# Predictions of a model fitted to DFT for materials that may not exist (not first-principles results)

1. junction between GaAs$_{0.0625}$P$_{0.8125}$Sb$_{0.125}$ and GaAs on a (110) GaAs substrate: ML-HSE06 with spin–orbit coupling (remark: this method failed a lab check) E$_{c}$(GaAs) - E$_{c}$(GaAs$_{0.0625}$P$_{0.8125}$Sb$_{0.125}$) -0.2 eV
2. amorphous SiO2/HfO2 with an oxide layer of 75% Ho and 25% Ga: ML-r2SCAN (remark: a learned potential made the glass; this method failed a lab check; the HfO2 is largely crystalline) ΔV$_{T}$ -0.27 V
3. orthorhombic GeSe(100) on orthorhombic ZnO$_{2}$H$_{2}$(101): ML-r2SCAN+rVV10 (remark: this method failed a lab check) W$_{sep}$ 0.5 J/m2
4. Sr$_{7}$Ge$_{6}$(100) slab [Pnma, orthorhombic]: ML-r2SCAN vacuum work function 2.5 eV
5. InSe monolayer in contact with NbC(100): ML-r2SCAN+rVV10 with HSE06 band edges (remark: this method failed a lab check) E$_{c}$ − E$_{F}$ at the interface 0.0 eV
6. Zr$_{3}$VC$_{4}$ [Cmmm, orthorhombic]: ML-r2SCAN, from the Fermi surface ⟨ω$_{p}$⟩ 4.0 eV
7. La$_{4}$Sr$_{4}$O$_{13}$(01$\bar{1}$) slab [P$\bar{1}$, triclinic]: ML-r2SCAN surface energy per unit area 0.7 J/m2
8. Sn$_{4}$GeSb$_{4}$AuSe [P$\bar{6}$2m, hexagonal]: ML-PBEsol with spin–orbit coupling electrical resistivity at 300 K 44 μΩ·cm
9. Pb(111)/anatase-type TiO$_{2}$(001): ML-r2SCAN+rVV10 (remark: this method failed a lab check) W$_{sep}$ 0.5 J/m2
10. largely disordered Zr$_{3}$Ca/Al$_{2}$O$_{3}$ interface: ML-r2SCAN (remark: a learned potential made the glass) unrelaxed work of adhesion 4.1 J/m2
11. Mg8AuHf2 [C2/m]: ML-r2SCAN plasma frequency 3.5 eV
12. Al6WO12 [R-3]: ML-r2SCAN, quasi-harmonic to first order r²SCAN orientation-averaged coefficient of linear thermal expansion at 300 K 6 ppm/K
13. Sc3MnCo2 [P4/mmm], (110) surface: ML-r2SCAN surface energy per unit area 1.6 J/m2
14. amorphous Ga25As11Se64: an ML model of a learned potential density 4.5 g/cc
15. cubic SrF$_{2}$(111) contacted by hexagonal V$_{2}$AlC(10$\bar{1}$0): ML-r2SCAN+rVV10 with HSE06 band edges (remark: this method failed a lab check) E$_{c}$ − E$_{F}$ at the interface 2.4 eV
16. cubic In$_{2}$O$_{3}$(110) contacted by tetragonal MoO$_{2}$(100): ML-r2SCAN+rVV10 with HSE06 band edges (remark: this method failed a lab check) E$_{c}$ − E$_{F}$ at the interface -0.2 eV
17. RbLu$_{3}$Tl$_{2}$Se$_{6}$ [Cm, monoclinic], Se monovacancy, under the most favorable growth conditions for the defect: ML-r2SCAN+rVV10 with HSE06 band edges (remark: further charges may be stable) defect formation energy with E$_{F}$ halfway between the VBM and CBM 2.6 eV
18. Be$_{3}$NbN$_{3}$(21$\bar{3}$1) slab [P$\bar{6}$m2, hexagonal]: ML-r2SCAN surface energy per unit area 2.4 J/m2
19. Ga$_{3}$Co$_{2}$As$_{4}$ClO$_{16}$ [P2, monoclinic]: ML-r2SCAN and HSE06 ε$_{∞}$ 3.2
20. Au5Sn on c-BN(110): ML-r2SCAN with HSE06 band edges (remark: this method failed a lab check) E$_{c}$ − E$_{F}$ at the interface 2.3 eV
21. MnFe3N4 [I-42m]: ML-r2SCAN K$_{0}$ 164 GPa
22. amorphous Ni$_{73}$P$_{22}$N$_{5}$ (2.812 g/cm3): ML-r2SCAN+rVV10 (remark: a learned potential made the glass) Young's modulus E 193 GPa
23. Ga(010)/Ti$_{2}$N(111): ML-r2SCAN+rVV10 (remark: this method failed a lab check) W$_{sep}$ 2.2 J/m2
24. KInAs4 [Fdd2]: ML-HSE06 ε$_{∞}$ 9